non-crystalline Sb11Se81S8
functional: ML-r²SCAN+rVV10
remark: a learned potential made the glass
formation energy: 0.04 eV/atom

non-crystalline (HfO2)0.81(TiO2)0.19
functional: ML-r²SCAN+rVV10
remark: a learned potential made the glass
formation energy: -3.66 eV/atom

non-crystalline (Ta2O5)0.367(Al2O3)0.3(HfO2)0.333
functional: ML-r²SCAN+rVV10
remark: a learned potential made the glass
formation energy: -3.22 eV/atom

a-Co84Cr10P6
functional: ML-r²SCAN
remark: a learned potential made the glass
formation energy: 0.10 eV/atom

non-crystalline (In2O3)0.325(SnO2)0.344(TeO2)0.331
functional: ML-r²SCAN+rVV10
remark: a learned potential made the glass
formation energy: -1.69 eV/atom

a-Co69W12P19
functional: ML-r²SCAN
remark: a learned potential made the glass
formation energy: -0.04 eV/atom

amorphous Zr67La24Nb9 oxide
functional: ML-r²SCAN+rVV10
remark: a learned potential made the glass
formation energy: -3.63 eV/atom

a-Fe61Mo11B10P18
functional: ML-r²SCAN
remark: a learned potential made the glass
formation energy: -0.08 eV/atom

non-crystalline GaO1.265N0.156
functional: ML-r²SCAN+rVV10
remark: a learned potential made the glass
formation energy: -1.84 eV/atom

non-crystalline (ZrO2)0.857(La2O3)0.074(Al2O3)0.069
functional: ML-r²SCAN+rVV10
remark: a learned potential made the glass
formation energy: -3.65 eV/atom

a-Al84W16
functional: ML-r²SCAN
remark: a learned potential made the glass
formation energy: 0.10 eV/atom

a-Fe56Co14Zr8Si22
functional: ML-r²SCAN
remark: a learned potential made the glass
formation energy: -0.15 eV/atom

non-crystalline Cu25Sb18Se57
functional: ML-r²SCAN+rVV10
remark: a learned potential made the glass
formation energy: -0.14 eV/atom

amorphous Ag17S83
functional: ML-r²SCAN+rVV10
remark: a learned potential made the glass
formation energy: 0.11 eV/atom

non-crystalline (TiO2)0.802(Ta2O5)0.198
functional: ML-r²SCAN+rVV10
remark: a learned potential made the glass
formation energy: -3.19 eV/atom

amorphous Co60Zr27Cu13
functional: ML-r²SCAN
remark: a learned potential made the glass
formation energy: -0.03 eV/atom

non-crystalline (In2O3)0.235(ZnO)0.296(SiO2)0.272(WO3)0.198
functional: ML-r²SCAN+rVV10
remark: a learned potential made the glass
formation energy: -2.14 eV/atom

non-crystalline (ZrO2)0.492(TiO2)0.415(La2O3)0.093
functional: ML-r²SCAN+rVV10
remark: a learned potential made the glass
formation energy: -3.58 eV/atom

non-crystalline (MgO)0.538(In2O3)0.17(CaO)0.292
functional: ML-r²SCAN+rVV10
remark: a learned potential made the glass
formation energy: -2.52 eV/atom

a-Co33Fe27Al7Si33
functional: ML-r²SCAN
remark: a learned potential made the glass
formation energy: -0.19 eV/atom

non-crystalline Sc62Nb16H22 (mass density 2.117 g cm⁻³)
functional: ML-r²SCAN+rVV10
remark: a learned potential made the glass
formation energy: -0.09 eV/atom

non-crystalline (SiO2)0.601(TiO2)0.197(MgO)0.166(B2O3)0.036
functional: ML-r²SCAN+rVV10
remark: a learned potential made the glass
formation energy: -2.99 eV/atom

non-crystalline (SnO2)0.827(In2O3)0.061(Al2O3)0.056(ZnO)0.056
functional: ML-r²SCAN+rVV10
remark: a learned potential made the glass
formation energy: -1.86 eV/atom

amorphous Ta57Ti43 oxide
functional: ML-r²SCAN+rVV10
remark: a learned potential made the glass
formation energy: -3.13 eV/atom